Zn3RuRh2Si3 (P-62m) by ML-r2SCAN meta-GGA → shear modulus 67 GPa
orthorhombic LaOS(110) contacted by orthorhombic AuSn4(010) by ML-r2SCAN+rVV10 with HSE06 band edges (remark: this method failed a lab check) → Φ_Bn 1.78 eV
platinum containing dissolved zinc at 400 kelvin by ML-r2SCAN meta-GGA → segregation free energy at grain boundaries (ΔF_seg) -0.01 eV
Ta3Sr2 (10-11) (R-3m) by ML-r2SCAN+rVV10 → WF 2.80 eV